Surrogate-model predictions

ML-HSE06 predicts that a complex of a Be_Hf substitution and a H_i interstitial in monoclinic HfO2 (P21/c) (remark: shallow levels aren't counted) has a +1/-1 ionization level above the VBM of 1.12 eV. ML-HSE06 gives Si occupying one Zr site as a nearest neighbour of a single Mn atom replacing Hf in HfZrO4 (Pc) (an ordered alloy) (remark: shallow levels aren't counted) a transition level above valence band (+2/+1) of 0.85 eV. ML-estimated HSE06 gives the 1NN complex of a single Pd atom replacing Si with S occupying one Si site in Si-I (remark: shallow levels aren't counted) a transition level above valence band (+2/+1) of 0.24 eV. surrogate HSE06 predicts that Ba on Al's site next to interstitial Li in wurtzite AlN (remark: shallow levels aren't counted) has a ε(+2/+1) referenced to the valence band edge of 0.58 eV. ML-HSE06 gives a complex of an As_Ga substitution and lithium on the gallium site in wurtzite GaN (remark: shallow levels aren't counted) a +1/0 level relative to the VBM of 0.47 eV. estimated HSE06 gives the Cl_C-Te_Si complex in 4H-SiC (P63mc) (remark: shallow levels aren't counted) a +1/0 level, VBM-referenced of 2.59 eV. estimated HSE06 gives Zr at an Al site next to a Cu interstitial in α-Al2O3 (R-3c) (remark: shallow levels aren't counted) a transition level above valence band (+2/+1) of 5.42 eV.